Properties predicted by machine learning for materials that may not exist:

Task: estimate the ML-r2SCAN0 result for Ca6HfO8 in Fm-3m.
Answer: low-frequency dielectric constant 11.4

Task: estimate the ML-r2SCAN with hybrid band edges result for a-Ti0.8Sm0.2O1.9/Ge (remark: a learned potential made the glass; this method failed a lab check; 4f levels left out).
Answer: conduction-band offset ΔEc (barrier for electrons) 1.37 eV

Task: estimate the ML-HSE06 + SOC result for an AlGaP (Al fraction 0.125)/InAsP (P fraction 0.5) heterostructure, pseudomorphic on Al0.3125Ga0.6875P(001) (remark: this method failed a lab check).
Answer: barrier height for holes going from Al0.125Ga0.875P to InAs0.5P0.5 -0.81 eV

Q: What does ML-HSE06 + SOC give for Si0.0625Ge0.9375/Si0.34375Ge0.65625 on ZnSe(110) (remark: this method failed a lab check)?
A: The barrier height for electrons going from Si0.0625Ge0.9375 to Si0.34375Ge0.65625 is -0.03 eV.

Task: estimate the ML-r2SCAN meta-GGA result for the CuPS (100) surface in #62.
Answer: valence band maximum below the vacuum level 4.53 eV

Task: estimate the ML-r2SCAN meta-GGA result for scandium tantalum nickel arsenide (Sc7TaNi8As8) in #6.
Answer: formation enthalpy -1.00 eV/atom

Task: estimate the ML-r2SCAN meta-GGA result for a Ti3Ta/a-Al2O3 stack (remark: a learned potential made the glass).
Answer: W_sep (unrelaxed) 3.96 J m⁻²

Task: estimate the ML-HSE06 + SOC result for an InGaP (In fraction 0.125)/In0.0625Al0.875Ga0.0625P heterostructure, pseudomorphic on Si0.25Ge0.75(001) (remark: this method failed a lab check).
Answer: barrier height for holes going from In0.125Ga0.875P to In0.0625Al0.875Ga0.0625P 0.48 eV